Estimates from a network trained on simulations

Sn dissolved in Cu at 800 K; ML-r2SCAN; grain boundary segregation free energy -0.60 eV
glassy 34.2Al2O3-34.9SiO2-30.9MgO (mol%); ML-r²SCAN with HSE06's shift (remark: a learned potential made the glass; this method failed a lab check); estimated Tauc gap energy ET 5.66 eV